In place of calculations or measurements, all entries below give a machine-learned model's estimate of what the named method would yield. Some random noise has been added.

Next is a complex of interstitial vanadium and B substituting for In in monoclinic InGaZnO$_4$ (P2/m, No. 10, alloy with ordered site occupancy), where surrogate HSE06 puts the binding energy (positive if they attract) (between neutral defects) at 2.88 eV.
For the vacancy-chromium pair (Vac<sub>O</sub>–Cr<sub>La</sub>) in rhombohedral LaAlO<sub>3</sub> (R-3c), surrogate HSE06 gives the binding energy (positive if they attract) (between neutral defects) as 0.8 eV.
The association energy (neutral pair from neutral constituents, > 0 is attractive) that surrogate HSE06 assigns to a complex of the indium vacancy and the nickel interstitial (V(In)–Niᵢ) in bixbyite In₂O₃ is about 7.37 eV.
System: the CuZn(110)-on-Sr₂TiO₄(001) (K2NiF4 type) interface carrying 11.1 atoms of fluorine per square nanometre (remark: not checked against measurements); functional: surrogate r2SCAN; impurity-modified work of separation: about 1.2 J/m2.
The value we adopt for the surrogate HSE06 binding energy E_b for neutral defects (positive = bound) of the fluorine-tellurium pair (F_O–Te_O) in rutile tin dioxide is 0.2 eV.
We report the surrogate r2SCAN interface segregation energy (lowest-energy interface site minus semiconductor bulk site) for an interface between Mo and Ge(110) containing one cobalt atom in an interstitial position (remark: an idealized interface) as -2.78 eV.
Surrogate HSE06 puts the binding energy (positive if they attract) (between neutral defects) for the chlorine–vacancy complex (ClO–VAl) in rhombohedral perovskite AlLaO₃ at about 5.8 eV.
Surrogate HSE06 puts the pairing energy for neutral pair from neutral constituents (isolated defects minus complex) for Cr$_{\mathrm{i}}$–F$_{\mathrm{i}}$ in bixbyite In$_2$O$_3$ at 3.3 eV.
Here the binding energy (positive if they attract) (between neutral defects) for the Al_i-In_Ge associate in germanium (Ge) is given by surrogate HSE06 as 1.64 eV.
Here the Eb (positive if bound) for neutral pair from neutral constituents for a fluorine–lanthanum defect pair (F_{P}–La_{In}) in indium(III) phosphide (InP) is given by surrogate HSE06 as about 1.2 eV.
